Surrogate-model predictions

## cubic ThTe (110)/orthorhombic W2C (010) junction
estimated r2SCAN+rVV10 results
work of separation (WoS): 3.46 J/m²

## rhombohedral Sb2Te3 (0001)/monoclinic HfSe3 (10-1) junction
estimated r2SCAN+rVV10 results
work of separation (WoS): 0.29 J/m²

## cubic NiSi2 (110)/orthorhombic FeAl6 (001) junction
estimated r2SCAN+rVV10 results
work of separation (WoS): 1.89 J/m²

## Ti (0001)/NiGe (011) interface
estimated r2SCAN+rVV10 results
remark: this method has passed no lab check, and failed one on pairs that react
interfacial cleavage energy: 3.8 J/m²

## tetragonal ThCl4 (101)/tetragonal ZnSnAs2 (110) junction
estimated r2SCAN+rVV10 results
work of separation (WoS): 0.34 J/m²

## Im-3m Na(110) on I4/mcm Ta5Ge3(110)
estimated r2SCAN+rVV10 results
work of separation (WoS): 1.45 J/m²

## monoclinic Ni3Sn4 (001)/trigonal MgI2 (0001) junction
estimated r2SCAN+rVV10 results
remark: this method failed a lab check: work of separation
work of separation (WoS): 0.26 J/m²

## tetragonal V5Si3 (110)/hexagonal Nd (0001) junction
estimated r2SCAN+rVV10 results
work of separation (WoS): 3.11 J/m²

## orthorhombic ZrGe2 (021)/cubic ZrW2 (110) junction
estimated r2SCAN+rVV10 results
work of separation (WoS): 3.91 J/m²

## P-3m1 Sm2O2S(01-11) on I-42d CaGeN2(001)
estimated r2SCAN+rVV10 results
work of separation (WoS): 1.56 J/m²

## cubic Li2Se (110)/rhombohedral Ba2BiSbO6 (11-20) junction
estimated r2SCAN+rVV10 results
work of separation (WoS): 0.82 J/m²

## hexagonal Tl (0001)/tetragonal Hf2Si (211) junction
estimated r2SCAN+rVV10 results
work of separation (WoS): 1.77 J/m²

## hexagonal Pt2Si3 (0001)/cubic PdGa (110) junction
estimated r2SCAN+rVV10 results
work of separation (WoS): 2.45 J/m²

## Fm-3m La(100) on I41/amd Mo2N(101)
estimated r2SCAN+rVV10 results
work of separation (WoS): 3.43 J/m²

## cubic La (111)/tetragonal MgGeP2 (110) junction
estimated r2SCAN+rVV10 results
remark: this method failed a lab check: work of separation
work of separation (WoS): 2.44 J/m²

## monoclinic Sc2Si2O7 (010)/cubic ScPtSb (110) junction
estimated r2SCAN+rVV10 results
work of separation (WoS): 1.34 J/m²

## R-3m Y2C(0001) on I41/amd MoB(001)
estimated r2SCAN+rVV10 results
work of separation (WoS): 3.48 J/m²

## cubic TiN (100)/hexagonal VB2 (10-12) junction
estimated r2SCAN+rVV10 results
work of separation (WoS): 3.49 J/m²

## tetragonal Nb3B2 (111)/tetragonal NbBO4 (110) junction
estimated r2SCAN+rVV10 results
remark: this method failed a lab check: work of separation
work of separation (WoS): 2.47 J/m²

## Fd-3m NdMg2(100) on Pnma NiSi(111)
estimated r2SCAN+rVV10 results
work of separation (WoS): 3.05 J/m²

## rhombohedral KHoS2 (0001)/tetragonal PbTiO3 (100) junction
estimated r2SCAN+rVV10 results
work of separation (WoS): 0.47 J/m²

## orthorhombic BaAg2 (011)/tetragonal MoO2 (101) junction
estimated r2SCAN+rVV10 results
work of separation (WoS): 1.55 J/m²

## tetragonal Ni2B (101)/hexagonal YSi2 (10-11) junction
estimated r2SCAN+rVV10 results
work of separation (WoS): 3.29 J/m²

## rhombohedral PdCoO2 (01-12)/hexagonal Cr2AlC (10-10) junction
estimated r2SCAN+rVV10 results
work of separation (WoS): 2.54 J/m²

## Cmcm AgCuS(001) on P-3m1 CaI2(0001)
estimated r2SCAN+rVV10 results
work of separation (WoS): 0.24 J/m²

## orthorhombic TiGe2 (001)/orthorhombic Cu3Al (100) junction
estimated r2SCAN+rVV10 results
work of separation (WoS): 2.67 J/m²

## cubic ErAs (100)/cubic NbFeSb (110) junction
estimated r2SCAN+rVV10 results
remark: this method failed a lab check: work of separation
work of separation (WoS): 1.81 J/m²

## hexagonal Ru (0001)/tetragonal Ba4Sb2O (101) junction
estimated r2SCAN+rVV10 results
remark: this method failed a lab check: work of separation
work of separation (WoS): 1.69 J/m²

## cubic SrPd2 (100)/cubic ScS (100) junction
estimated r2SCAN+rVV10 results
work of separation (WoS): 1.5 J/m²

## cubic Co2FeAl (110)/hexagonal WC (10-11) junction
estimated r2SCAN+rVV10 results
work of separation (WoS): 4.18 J/m²

## Fm-3m Ni(100) on P63/mmc Ru(0001)
estimated r2SCAN+rVV10 results
work of separation (WoS): 5.24 J/m²

## cubic YZn (100)/orthorhombic Si2CN4 (100) junction
estimated r2SCAN+rVV10 results
remark: this method failed a lab check: work of separation
work of separation (WoS): 2.25 J/m²